ML estimates for real and hypothetical materials (not first-principles results)

Crystal; Symmetry; Case; Theory; Result
Nb2Te3O14; P21/c; -; ML-r2SCAN meta-GGA; shear modulus μ 92 GPa
TaTe2; Fmm2; (113) slab; ML-r2SCAN+rVV10; workfunction 4.97 eV